- EuTi(AlO3)2 (R-3): ML-r2SCAN shifted to the HSE06 gap Δn at 589 nm 0.27
- Pd₈SiAs₂ (C2/m): ML-DFT (r2SCAN) ε_2 at 2 eV excluding the intraband (Drude) term 18.0
- NaDyO₂ (R-3m), absolute temperature 300 K: ML-r2SCAN+rVV10 phonon thermal conductivity (κ_ph) 8.5 W/(m·K)
- Ba₃Cu₂SiTe₃Mo₃ (C2/m): ML-r2SCAN+rVV10 ε_2 at 1.25 eV excluding the intraband (Drude) term 7.2
- Li₆Zn₃(BO₃)₄ (P-1): ML-r2SCAN shifted to the HSE06 gap estimated energy difference ΔE (absorption onset minus band gap) 0.538 eV
- C₉H₁₅GdO₁₂ (Cc): ML-r2SCAN+rVV10 d ln M/d ln V -0.02
- BaSnAu2SeS4 (I4122): ML-hybrid DFT (HSE06) estimated band gap with SOC 1.53 eV
- Zr₄Hf₃SnO₁₂ (P-1): ML-DFT (r2SCAN) specific isochoric heat capacity c_v at T = 298 K 0.324 J/(g K)
- Y3Mg4Pd6Au8 (P21/c): ML-DFT (r2SCAN) localized surface plasmon resonance quality factor −ε_1/ε_2 at 633 nm 0.49
- Cu₂CrF₆ (P-1): ML-r2SCAN+U elastic constant C13 37 GPa
- ordered Hg₀.₅Zn₀.₅S (Cm): ML-r2SCAN+rVV10 E_coh with spin-orbit coupling 2.70 eV per atom
- Cs₃SnF₅ (Ibam): ML-DFT (r2SCAN) elastic constant C11 37 GPa